ML-r2SCAN with HSE06 band edges predicts that Er2Pt deposited on 4H-SiC (000-1) (remark: this method failed a lab check; 4f levels left out) has an electron barrier of 1.73 eV.
ML-DFT (PBEsol) predicts that CaSn2BiSbRu in P4/nmm has a shear modulus of 29.6 GPa.